Estimates from a network trained on simulations for known or invented materials (not calculations).

monoclinic ordered Mg0.25Zn0.75Te0.5Se0.5 (space group C2/m, No. 12), pair of Mg_Se and Se_Mg antisite defects, charge: 0; ML-r2SCAN+rVV10; energy to exchange two nearby atoms 5.03 eV
cubic Mn (space group I-43m, No. 217), silicon dissolved at low concentration; ML-r2SCAN; heat of solution from its element -0.95 eV
tetragonal Nb2CoPt (space group P4/mmm, No. 123); ML-r2SCAN; shear modulus 87 GPa
amorphous Fe89K11 oxynitride with 50% N; ML-r2SCAN+rVV10 (remark: a learned potential made the glass); formation energy -0.87 eV/atom
tetragonal ordered Hf0.5Zr0.5RuTe (space group P-4m2, No. 115); ML-r2SCAN+rVV10; mean lattice thermal conductivity with one isotope of each element at 300 K by the Boltzmann equation in r2SCAN 15.4 W/(m K)
Zn2NiCdSe4 (space group P42nm); ML-r2SCAN+rVV10; formation energy -0.57 eV per atom
orthorhombic Sc2Nb2AlN3 (space group Fddd, No. 70); ML-r2SCAN; predicted band gap 0.00 eV
rhombohedral CoInO2(11-26) surface (space group R-3m, No. 166); ML-r2SCAN; surface energy 0.97 J/m²
monoclinic Y2Be2SiO7 (space group P21, No. 4); ML-r2SCAN; hole mass 4.9 m_e
GdFeSi (space group Pnma), (101) surface; ML-r2SCAN; surface energy 1.19 J/m²
monoclinic Ca2FeNbO6 (space group P21/c, No. 14); ML-r2SCAN+U and HSE06; static dielectric constant 40.3
Ga0.1875Al0.8125As/Al0.875In0.125P, pseudomorphic on GaAs(001); ML-HSE06 with spin–orbit coupling (remark: this method failed a lab check); electron barrier from the first layer into the second -0.41 eV
monoclinic LaAcBe2O5 (space group P21/c, No. 14); ML-r2SCAN; electronic permittivity 4.11
InSb/In0.25Ga0.75As0.9375Sb0.0625, pseudomorphic on ZnS0.25Te0.75(110); ML-HSE06 with spin–orbit coupling (remark: this method failed a lab check); hole barrier from the first layer into the second 1.05 eV
HfIr3 (110)/CaPdF6 (01-12); ML-r2SCAN+rVV10 with HSE06 band edges (remark: this method failed a lab check); electron barrier 0.79 eV
cubic HfW2Re (space group Fm-3m, No. 225); ML-r2SCAN; bulk modulus 271 GPa
monoclinic RbAlTi3O8 (space group Cm, No. 8); ML-HSE06; predicted band gap 4.27 eV
tetragonal LuAg8Mg16Al7Te32 (space group I-42m, No. 121); ML-HSEsol; predicted band gap 2.59 eV
monolayer SnO on NbS2; ML-r2SCAN+rVV10; unrelaxed work of separation 0.30 J/m²
BaSi/4H-SiC (0001) stack; ML-r2SCAN with HSE06 band edges (remark: this method failed a lab check); electron barrier 0.90 eV
tetragonal MnFeRh4Al2 (space group P4/mmm, No. 123); ML-r2SCAN; shear modulus 109 GPa
tetragonal ThPt6Sn (space group P4/mmm, No. 123); ML-PBEsol; formation energy -0.69 eV per atom
Hf4WC4N (space group I4/m); ML-r2SCAN+rVV10; bulk modulus 284 GPa
BiScO3/SrSn0.75Zr0.25O3, pseudomorphic on SrTiO3(001); an ML model of a dielectric-dependent hybrid with spin–orbit coupling (remark: this method failed a lab check); electron barrier from the first layer into the second 0.65 eV